Estimated by a model fitted to DFT

| crystal | functional | remark | result |
|---|---|---|---|
| P213 CoSi(100) on Cmce P(010) | ML-predicted r2SCAN+rVV10 | this method failed a lab check: work of separation | work of separation per unit area 1.33 J m-2 |
| cubic ZrOS(100) on cubic Cu3TaTe4(100) | ML-predicted r2SCAN+rVV10 | - | work of separation per unit area 0.85 J m-2 |
| Sr(001) on ZrO2(001) (tetragonal zirconia structure) | ML-predicted r2SCAN+rVV10 | this method failed a lab check: a work of adhesion's change between two substrates | interface separation energy 1.17 J m-2 |
| film of Y(0001) on B-terminated CuAl2-structured W2B(001) | ML-predicted r2SCAN+rVV10 | this method has passed no lab check, and failed one on pairs that react | interface separation energy 3.51 J m-2 |